Output of a DFT surrogate (not simulated directly)

| compound | space group | system | theory | remark | result |
|---|---|---|---|---|---|
| monoclinic LaPO4 | - | phosphorus vacancy | ML-r²SCAN with HSE06 band edges | further charges may be stable | (1+/0) defect level below the bottom of the conduction band 4.89 eV |
| In0.5625Al0.4375P/Si0.125Ge0.875 interface, (001) orientation, at the in-plane lattice constant of ZnSe | - | - | ML-HSE06+SOC | - | predicted Eg(In0.5625Al0.4375P) 2.18 eV |
| monoclinic NbHfPd4 | C2/m | - | ML-DFT-r2SCAN | - | −ε1/ε2 at 633 nm 0.02 |
| Cu2MgSnSe4 | I-42m | - | ML-DFT-r2SCAN | - | hydrostatic d coefficient magnitude 0.02 pC/N |